Estimated by a model fitted to DFT

When Be on Si's site next to C on O's site in α-quartz SiO2 [P3221] is calculated with ML-hybrid DFT (HSE06) (remark: shallow levels aren't counted), the acceptor ionization energy (0/−1) is 4.85 eV.
We ran estimated hybrid DFT (HSE06) on the N_{O}-Li_{In} associate in bixbyite In₂O₃ [Ia3̄] and found that its pair binding energy for Fermi level at the conduction band minimum (positive means attraction) is -0.28 eV.
We ran ML-hybrid DFT (HSE06) on the N_{O}-In_{Al} associate in rhombohedral AlLaO₃ [R3̄c] and found that its pair binding energy for Fermi level at the conduction band minimum (positive means attraction) is 0.06 eV.
We ran ML-predicted hybrid DFT (HSE06) on the complex formed by the vanadium interstitial and the O interstitial in Ge and found that its pair binding energy for (Oᵢ-vanadiumᵢ)⁺¹ from Oᵢ⁰ + vanadiumᵢ⁺¹ (positive means attraction) is 0.68 eV.
When the Cuᵢ-Hf_{Sr} associate in tetragonal O₃SrTi [I4/mcm] is calculated with estimated hybrid DFT (HSE06) (remark: shallow levels aren't counted), the transition level ε(+2/+1) measured from the VBM is 3.25 eV.
When the V_{Si}-Pd_{Si} associate in Si is calculated with ML-estimated hybrid DFT (HSE06), the pair binding energy for Fermi level at the valence band maximum (positive means attraction) is 1.71 eV.
When the Hᵢ-Be_{Hf} associate in monoclinic HfO₂ is calculated with ML-estimated hybrid DFT (HSE06), the pair binding energy for (Be_{Hf}-Hᵢ)⁻¹ from Be_{Hf}⁻² + Hᵢ⁺¹ (positive means attraction) is 1.56 eV.
We ran ML-predicted hybrid DFT (HSE06) on the Coᵢ-Be_{Al} associate in corundum (Al₂O₃) and found that its pair binding energy for (Be_{Al}-Coᵢ)⁻² from Be_{Al}⁻¹ + Coᵢ⁻¹ (positive means attraction) is 0.22 eV.
We ran ML-predicted hybrid DFT (HSE06) on the Oᵢ-Ga_{Hf} associate in ordered Hf₀.₅Zr₀.₅O₂ [Pc] (ordered alloy structure) (remark: shallow levels aren't counted) and found that its transition level ε(−3/−5) measured from the VBM is 5.36 eV.
We ran ML-hybrid DFT (HSE06) on the Hf_{Ga}-As_{O} associate in monoclinic Ga₂O₃ (remark: shallow levels aren't counted) and found that its transition level ε(+1/0) measured from the VBM is 2.15 eV.
We ran estimated hybrid DFT (HSE06) on the Cuᵢ-V_{Si} associate in zircon-type HfO₄Si and found that its pair binding energy for (V_{Si}-Cuᵢ)⁺¹ from V_{Si}⁰ + Cuᵢ⁺¹ (positive means attraction) is 3.74 eV.
When C on Si's site next to interstitial H in ZrSiO4 [I41/amd] is calculated with ML-hybrid DFT (HSE06) (remark: shallow levels aren't counted), the transition level ε(+2/+1) measured from the VBM is 0.06 eV.
We ran estimated hybrid DFT (HSE06) on the Zr_{Al}-As_{N} associate in AlN and found that its pair binding energy for Fermi level in the middle of the gap (positive means attraction) is 0.13 eV.
When Pt hopping between interstitial positions in tetragonal O₂Zr [P4₂/nmc] (q = +4) is calculated with ML-predicted hybrid DFT (HSE06), the migration barrier is 2.88 eV.
We ran ML-predicted hybrid DFT (HSE06) on the Cuᵢ-Hf_{Zn} associate in OZn (remark: shallow levels aren't counted) and found that its transition level ε(+4/+3) measured from the VBM is 0.17 eV.
When Ca on Ce's site next to interstitial Na in ceria (CeO2) [Fm-3m] is calculated with ML-predicted hybrid DFT (HSE06) (remark: shallow levels aren't counted), the transition level ε(+1/−1) measured from the VBM is 0.87 eV.